{"formula": "In(101) on CaMoO4(112) (scheelite structure)", "xc": "ML-r²SCAN+rVV10 with HSE06 band edges", "ΦBn [eV]": 0.54}
{"formula": "gold(001)/calcium oxide (001) interface", "xc": "ML-r²SCAN+rVV10 with HSE06 band edges", "ΦBn [eV]": 3.43}
{"formula": "vanadium(110)/Ca-ended calcium zirconate (010) interface", "xc": "ML-r²SCAN+rVV10 with HSE06 band edges", "ΦBn [eV]": 0.90}
{"formula": "silver(111)/antimony trioxide (100) interface", "xc": "ML-r²SCAN+rVV10 with HSE06 band edges", "ΦBn [eV]": 1.05}
{"formula": "W(110) on WO3(010) (monoclinic tungsten trioxide structure)", "xc": "ML-r²SCAN+rVV10 with HSE06 band edges", "ΦBn [eV]": -0.15}
{"formula": "hafnium(0001)/lanthanum indate (001) interface", "xc": "ML-r²SCAN+rVV10 with HSE06 band edges", "ΦBn [eV]": 0.67}
{"formula": "rhodium(111)/diamond-structured carbon(111) interface", "xc": "ML-r²SCAN+rVV10 with HSE06 band edges", "ΦBn [eV]": 4.01}
{"formula": "ruthenium(0001)/magnesium oxide (001) interface", "xc": "ML-r²SCAN+rVV10 with HSE06 band edges", "ΦBn [eV]": 3.77}
{"formula": "titanium nitride (001)/lithium phosphate (110) interface", "xc": "ML-r²SCAN+rVV10 with HSE06 band edges", "ΦBn [eV]": 3.07}
{"formula": "Au(111) on ZnF2(100) (rutile structure)", "xc": "ML-r²SCAN+rVV10 with HSE06 band edges", "ΦBn [eV]": 1.29}
{"formula": "scandium(0001)/potassium tantalate (110) interface", "xc": "ML-r²SCAN+rVV10 with HSE06 band edges", "ΦBn [eV]": -0.43}
{"formula": "niobium(110)/potassium magnesium fluoride (110) interface", "xc": "ML-r²SCAN+rVV10 with HSE06 band edges", "ΦBn [eV]": 2.80}
{"formula": "osmium(0001)/anatase-structured titanium dioxide (101) interface", "xc": "ML-r²SCAN+rVV10 with HSE06 band edges", "ΦBn [eV]": 0.32}
{"formula": "sodium(110)/corundum-structured alumina(11−20) interface", "xc": "ML-r²SCAN+rVV10 with HSE06 band edges", "ΦBn [eV]": 2.29}
{"formula": "iridium(111)/lithium chloride (001) interface", "xc": "ML-r²SCAN+rVV10 with HSE06 band edges", "ΦBn [eV]": 4.62}
{"formula": "tin(100)/bismuth oxychloride (001) interface", "xc": "ML-r²SCAN+rVV10 with HSE06 band edges", "ΦBn [eV]": -0.08}